Predictions of a model fitted to DFT (not calculations)

We ran ML-r²SCAN on CaMoO4 (C2/m) (at 300 K) and found that its κ_lat without phonon-isotope scattering is 1.50 W/m-K. When YTeO4F (P21/c) (at 300 K) is calculated with ML-r²SCAN, the κ_lat without phonon-isotope scattering is 3.08 W/m-K. When Mn6OF11 (C2) (at 300 K) is calculated with ML-r²SCAN+U, the κ_lat without phonon-isotope scattering is 3.3 W/m-K. When K2Hf2O5 (C2/m) (at 300 K) is calculated with ML-r²SCAN+rVV10, the κ_lat without phonon-isotope scattering is 3.2 W/m-K. We ran ML-r²SCAN on Ti3Sc9N13 (R3) (at 300 K) and found that its κ_lat without phonon-isotope scattering is 7.0 W/m-K. We ran ML-r²SCAN on Hg3Ag2CdAl2Se8 (I-42m) (at 300 K) and found that its κ_lat without phonon-isotope scattering is 0.38 W/m-K. We ran ML-r²SCAN on BaGe2O5 (Cmce) (at 300 K) and found that its κ_lat without phonon-isotope scattering is 4.8 W/m-K. When Mn2Bi2O7 (Fd-3m) (at 300 K) is calculated with ML-r²SCAN+U, the κ_lat without phonon-isotope scattering is 2.24 W/m-K. We ran ML-r²SCAN+rVV10 on PuYRb2Se4 (P2/m) and found that its κL (avg., isotopically pure, 300 K, r2SCAN-BTE) is 2.53 W/m-K. When In4Rh2O9 (C2/m) is calculated with ML-r²SCAN, the κL (avg., isotopically pure, 300 K, r2SCAN-BTE) is 13.2 W/m-K. We ran ML-r²SCAN on SnPtS (Pca21) (at 300 K) and found that its κ_lat without phonon-isotope scattering is 14.4 W/m-K. We ran ML-r²SCAN on SrLaSbO (P4/nmm) (at 300 K) and found that its κ_lat without phonon-isotope scattering is 3.9 W/m-K.